This document contains no calculations or measurements, only machine-learned estimates of what each named method would give. Some random noise has been added.

The value we adopt for the ML-estimated r2SCAN dopant segregation energy (positive if the dopant prefers the semiconductor interior to every interface site) of the Se_Ge substitutional defect at an interface site in the V5Si3/Ge(001) stack (remark: an idealized interface) is -3.0 eV.
For interstitial Au located at the Ge(111)/Mo3Si boundary (remark: an idealized interface), we find the ML-estimated r2SCAN solute segregation energy (energy with the dopant at its preferred interface site less that with it in the semiconductor) to be -3.0 eV.
The ML-estimated r2SCAN functional places the bulk-to-interface segregation energy for the TiIr/Si(001) heterointerface hosting one Ta atom in an interstitial position (remark: an idealized interface) at -2.5 eV.
The ML-estimated r2SCAN interfacial segregation energy (energy at the preferred interface site, taking the semiconductor interior as zero) for a single S atom replacing Si at the interface of amorphous Hf0.5Zr0.5O1.45N0.36 on Si(001) (remark: an idealized interface; a learned potential made the glass) is -1.7 eV.
What does ML-estimated r2SCAN give for the segregation energy (best interface site versus semiconductor bulk, negative values favour pile-up) of the Sc2Pt/Si(110) heterointerface hosting an extra Ta atom between lattice sites (remark: an idealized interface)? -2.09 eV.
ML-estimated r2SCAN minimum segregation energy (interface minus semiconductor interior, at the most favourable site) for substitutional Sb on the Si site at the interface between Ni3Sn4 and Si(111) (remark: an idealized interface): about -1.03 eV.
The ML-estimated r2SCAN functional places the dopant segregation energy for Al substituting for Ge sitting between the YSb (rock salt) film and the Ge(001) surface (remark: an idealized interface) at -0.9 eV.
For a single Ni interstitial where WNi4 (relaxed from COD 1523560) meets Si(110) (remark: an idealized interface), we find the ML-estimated r2SCAN segregation energy (energy change on moving the dopant from inside the semiconductor to its most stable interface site) to be about -1.37 eV.
Going by ML-estimated r2SCAN, the segregation energy (negative when the best interface site is more stable than a site inside the semiconductor) for an interface between WGe2 (MoSi2 type) and Si(111) containing Sn substituting for Si (remark: an idealized interface) should be -0.6 eV.
For As at a site normally held by Si at the boundary between Si(001) and a film of AuAl2 (fluorite type) (remark: an idealized interface), the segregation energy (dopant energy at the best interface site minus that inside the semiconductor) at the ML-estimated r2SCAN level of theory is -0.8 eV.
